Estimates from a network trained on simulations for materials that may not exist:

ML-r²SCAN run on TiMnAu2 (space group P4/mmm) finished: largest spin moment within a sphere = 4.17 μB
ML-r²SCAN run on Zr4PdPt3Au4 (space group P1) finished: absorption of a small sphere in water (700 to 1350 nm) = 4.99 μm²/μm³
ML-r²SCAN run on Nb2AuSiC (space group P4/mmm) finished: interband ε2 (1 eV) = 32.5
ML-r²SCAN run on Ca3C3Si2 (space group Cmcm) finished: least unscreened plasma energy over polarisations = 1.16 eV
ML-r²SCAN run on tetragonal double perovskite Sr2GaSbO6, v_Sb×, under antimony-rich conditions finished: change of net moment = 1.00 μB
ML-r²SCAN run on CaCoTa2N4 (space group R3m) finished: density = 9.5 g/cm³
ML-r²SCAN run on Ca2Ni4SiP3 (space group P-31m) finished: interband ε2 (0.5 eV) = 52
ML-r2SCAN+rVV10 and r2SCAN run on YPS4 (space group P-1) finished: mean longitudinal polar phonon = 33.3 meV
ML-r²SCAN run on K2RbPaS4 (space group P2/m) finished: r2SCAN gap without the coupling = 1.77 eV
ML-r²SCAN run on Sc5Ru4Co (space group P4/mmm) finished: elastic constant (C44) = 46.0 GPa
ML-r2SCAN+rVV10 run on Pt4Cl7F9 (space group P1) finished: predicted band gap with spin-orbit coupling = 1.28 eV
ML-HSE run on Ca2IrO4 (space group Pbca) finished: refractive index = 2.37
ML-r²SCAN run on Y6AlS4 (space group Immm) finished: net moment = 0.001 μB per atom
ML-r2SCAN+rVV10 shifted to the HSE06 gap run on RbScGeS4 (space group P21/m) finished: Abbe number = 13.6
ML-r2SCAN+rVV10 run on CuGeS6 (space group P-1) finished: highest plasma frequency = 1.83 eV
ML-r2SCAN+rVV10 run on AlN(0001)B covered by CoAl(110), fit 2 finished: shortest distance across = 1.92 Å
ML-r²SCAN run on Ni4IrSn (space group P6/mmm) finished: magnetisation = 0.273 T
ML-r2SCAN+rVV10 and r2SCAN run on AlIn4AgSe6S2 (space group P-42m) finished: largest thickness coupling k2 = 1.48 %
ML-r2SCAN+rVV10 run on RuPdTaSe6 (space group P-1) finished: volume = 21.6 Å³ per atom
ML-r2SCAN+U shifted to the HSE06 gap run on Na2LiCeCl6 (space group C2) finished: onset of direct absorption at 1 per μm = 6.34 eV
ML-r2SCAN+rVV10 with HSE06 band edges run on Fm-3m Mg2Ge(111) on F-43m GaAs(111)A, fit 3 finished: conduction offset (film less substrate) = -0.72 eV
ML-HSE06 + SOC run on In0.125Al0.625Ga0.25As0.25Sb0.75/Al0.5625Ga0.4375As0.125Sb0.875 heterojunction, pseudomorphic on InAs(001) finished: predicted second layer's gap = 1.27 eV
ML-r²SCAN run on Bi2ZnIrO6 (space group I4/m) finished: refractive index = 3.23
ML-r²SCAN run on Mg5IrPd4 (space group P4/mmm) finished: highest plasma frequency = 5.82 eV